Surrogate-model predictions

{"formula": "face-centered cubic Al (111) on rhombohedral KErTe2 (10-14)", "xc": "ML-estimated r2SCAN+rVV10", "remark": "this method failed a lab check: work of separation", "work of separation per unit area [J m-2]": 0.57}
{"formula": "Fd-3m PrMg2(100) on Pm-3m YAg(110)", "xc": "ML-estimated r2SCAN+rVV10", "work of separation per unit area [J m-2]": 1.89}
{"formula": "Pm-3m TaIr3(111) on I4/m Ti5Se4(100)", "xc": "ML-estimated r2SCAN+rVV10", "work of separation per unit area [J m-2]": 2.72}
{"formula": "cubic Y2Ti2O7 (110) on cubic ZnTe (110)", "xc": "ML-estimated r2SCAN+rVV10", "work of separation per unit area [J m-2]": 0.47}
{"formula": "cubic LiZn (111) on tetragonal CoGa3 (111)", "xc": "ML-estimated r2SCAN+rVV10", "work of separation per unit area [J m-2]": 1.86}
{"formula": "cubic Fe (110) on tetragonal TiAl3 (001)", "xc": "ML-estimated r2SCAN+rVV10", "work of separation per unit area [J m-2]": 4.43}
{"formula": "tetragonal W2B (101) on cubic BaS (100)", "xc": "ML-estimated r2SCAN+rVV10", "remark": "this method failed a lab check: work of separation", "work of separation per unit area [J m-2]": 1.5}
{"formula": "orthorhombic Pd2B (110) on cubic MgTe2 (100)", "xc": "ML-estimated r2SCAN+rVV10", "remark": "this method failed a lab check: work of separation", "work of separation per unit area [J m-2]": 1.18}
{"formula": "tetragonal Sr2TiO4 (001) on cubic AlP (100)", "xc": "ML-estimated r2SCAN+rVV10", "work of separation per unit area [J m-2]": 1.75}
{"formula": "Im-3m Li(100) on Pm-3m Ti3InN(100)", "xc": "ML-estimated r2SCAN+rVV10", "work of separation per unit area [J m-2]": 1.58}
{"formula": "monoclinic Cu6Sn5 (100) on rhombohedral Ba3W2O9 (01-12)", "xc": "ML-estimated r2SCAN+rVV10", "remark": "this method failed a lab check: work of separation", "work of separation per unit area [J m-2]": 0.57}
{"formula": "tetragonal Hf2Si (211) on cubic LaS (100)", "xc": "ML-estimated r2SCAN+rVV10", "work of separation per unit area [J m-2]": 1.63}
{"formula": "P63/mmc RhTe(10-10) on I41/amd NbBO4(100)", "xc": "ML-estimated r2SCAN+rVV10", "remark": "this method failed a lab check: work of separation", "work of separation per unit area [J m-2]": 0.43}
{"formula": "Imma BaAg2(121) on P63/mmc Er(0001)", "xc": "ML-estimated r2SCAN+rVV10", "work of separation per unit area [J m-2]": 1.76}
{"formula": "Pt(001) on NiGe(111) (MnP structure)", "xc": "ML-estimated r2SCAN+rVV10", "remark": "this method has passed no lab check, and failed one on pairs that react", "interface separation energy [J m-2]": 3.99}
{"formula": "body-centered cubic Mo (110) on monoclinic TaAs2 (10-1)", "xc": "ML-estimated r2SCAN+rVV10", "work of separation per unit area [J m-2]": 3.02}
{"formula": "Fd-3m LaPt2(100) on Fd-3m Ge(110)", "xc": "ML-estimated r2SCAN+rVV10", "remark": "this method failed a lab check: work of separation", "work of separation per unit area [J m-2]": 2.3}
{"formula": "tetragonal Hf3Si2 (100) on orthorhombic Pd2B (101)", "xc": "ML-estimated r2SCAN+rVV10", "work of separation per unit area [J m-2]": 3.76}
{"formula": "monoclinic HfS3 (001) on orthorhombic Ge2ON2 (100)", "xc": "ML-estimated r2SCAN+rVV10", "work of separation per unit area [J m-2]": 0.38}
{"formula": "R-3m Ti8C5(0001) on Fd-3m LuRh2(111)", "xc": "ML-estimated r2SCAN+rVV10", "work of separation per unit area [J m-2]": 5.35}
{"formula": "monoclinic TaSe3 (001) on tetragonal AlInAs2 (112) [zincblende (110)]", "xc": "ML-estimated r2SCAN+rVV10", "remark": "this method failed a lab check: work of separation", "work of separation per unit area [J m-2]": 0.43}
{"formula": "Pm-3m MgPd(100) on Pm-3m Ni3Si(100)", "xc": "ML-estimated r2SCAN+rVV10", "work of separation per unit area [J m-2]": 3.43}
{"formula": "tetragonal Pd4Se (001) on hexagonal Re (10-11)", "xc": "ML-estimated r2SCAN+rVV10", "work of separation per unit area [J m-2]": 5.11}
{"formula": "marcasite-type NiSb2 (101) on antifluorite K2S (111)", "xc": "ML-estimated r2SCAN+rVV10", "remark": "this method failed a lab check: work of separation", "work of separation per unit area [J m-2]": 0.39}
{"formula": "Fm-3m Ni(100) on I4/mmm PbF4(001)", "xc": "ML-estimated r2SCAN+rVV10", "remark": "this method failed a lab check: work of separation", "work of separation per unit area [J m-2]": 2.64}
{"formula": "cubic RbBr (100) on tetragonal CdZnTe2 (100) [zincblende (110)]", "xc": "ML-estimated r2SCAN+rVV10", "work of separation per unit area [J m-2]": 0.19}
{"formula": "cubic SrTl (111) on cubic CdS (110)", "xc": "ML-estimated r2SCAN+rVV10", "remark": "this method failed a lab check: work of separation", "work of separation per unit area [J m-2]": 1.11}
{"formula": "L12 ScRh3 (100) on orthorhombic Pd7Se4 (010)", "xc": "ML-estimated r2SCAN+rVV10", "work of separation per unit area [J m-2]": 3.03}
{"formula": "tetragonal Cr5B3 (101) on orthorhombic AlInN2 (100) [wurtzite (11-20)]", "xc": "ML-estimated r2SCAN+rVV10", "remark": "this method failed a lab check: work of separation", "work of separation per unit area [J m-2]": 3.19}
{"formula": "Pmmn CuTe(001) on I4/mmm VNi3(112)", "xc": "ML-estimated r2SCAN+rVV10", "work of separation per unit area [J m-2]": 1.71}
{"formula": "Pm-3m BaMoO3(111) on R-3m Bi4Se3(0001)", "xc": "ML-estimated r2SCAN+rVV10", "work of separation per unit area [J m-2]": 1.87}
{"formula": "hexagonal ZrB2 (0001) on rhombohedral NaScO2 (10-11)", "xc": "ML-estimated r2SCAN+rVV10", "remark": "this method failed a lab check: work of separation", "work of separation per unit area [J m-2]": 1.65}